Estimates from a network trained on simulations for real and hypothetical materials:

| formula | space group | system | functional | remark | result |
|---|---|---|---|---|---|
| MgH₂ (100) (P4₂/mnm) on Mg₂NF (001) (I4₁/amd) | - | - | ML-r2SCAN+rVV10 with HSE06 band edges | - | valence band offset Ev(MgH₂) − Ev(Mg₂NF) -1.29 eV |
| Al₂Ge₃N₄ | Cmc2₁, No. 36 | Ge vacancy | ML-hybrid DFT (HSE06) | further charges may be stable | acceptor level (0/1−) above Ev 0.49 eV |
| Fe₃Si in contact with Si (001), with interfacial W | - | - | ML-DFT (r2SCAN) | - | interfacial energy 1.98 J/m2 |
| Be₂P₂Se₆ | P3̄1c, No. 163 | (0001) slab | ML-r2SCAN+rVV10 | - | ionization energy 6.09 eV |